These calculated values have been blurred a little, so none is exact.

In the case of the interface between a-HfO₂ and In₂AsP (remark: a learned potential made the glass; this method failed its lab check), the conduction band offset (CBO, HfO₂ minus In₂AsP) from approximate r2SCAN with hybrid band edges is 2.8 eV.
Approximate DFT-HSE06 puts the Eb (isolated defects minus complex) for neutral defects for Al_Si–F_O in zircon-type HfSiO₄ at 5.95 eV.
In this work, the Eb (isolated defects minus complex) for neutral defects for Ba_Hf–N_O in monoclinic HfO₂ (P2₁/c) (remark: Ba_Hf–N_O(0) has rearranged away from the named sites; the host may rearrange around Ba_Hf–N_O(0); the host may rearrange around Ba_Hf(0)) at the approximate DFT-HSE06 level is about 3.16 eV.
The lowest obtained energy ΔE_min at 3.56 Å defect spacing and charge -1, measured from the closest-pair configuration obtained with approximate DFT-r2SCAN for B_C–Si_C in cubic diamond (C) is about -1.28 eV.
The approximate r2SCAN+rVV10 with HSE06 band edges barrier height for holes going from PbS to ZnSb for orthorhombic ZnSb(010) covered by cubic PbS(110) is about -0.11 eV.
Approximate DFT-HSE06 puts the Eb (isolated defects minus complex) for neutral defects for Sn_Ge–Fᵢ in Ge at about 0.1 eV.
Based on approximate HSE06 with spin–orbit coupling, the barrier height for holes going from CdS₀.₅Se₀.₅ to Hg₀.₂₅Zn₀.₆₂₅Cd₀.₁₂₅S₀.₅Te₀.₅ for the CdSSe (Se fraction 0.5)/Hg₀.₂₅Zn₀.₆₂₅Cd₀.₁₂₅S₀.₅Te₀.₅ heterojunction, coherently strained to (110)-oriented InP is estimated at -0.48 eV.
Entry for migration of the N interstitial in 3C-SiC (neutral, unpaired electrons: 1): approximate DFT-r2SCAN E_mig for 3D diffusion = about 1.89 eV.
The approximate DFT-HSE06 value of the Eb (isolated defects minus complex) for Ti_Hf× + Zr_Hf× → (Ti_Hf–Zr_Hf)× for Ti_Hf–Zr_Hf in HfO₂ (Pca2₁) is about 0.16 eV.
The migration barrier along [0 1 0] for migration of the As interstitial in β-Ga₂O₃ (+3 charge state), according to approximate DFT-HSE06, is about 1.1 eV.
As for S replacing Ge or Si at the interface between Ge and the Si(001) substrate (1.69×10¹⁴ per cm²), the impurity energy in bulk germanium relative to bulk silicon with approximate DFT-HSE06 comes out at about 0.14 eV.
For the metastable trap depth Ec − Et (2−/−) for C_B–Mg_B in h-BN (remark: C_B–Mg_B(-2) has rearranged away from the named sites), the approximate DFT-HSE06 value is about 1.01 eV.
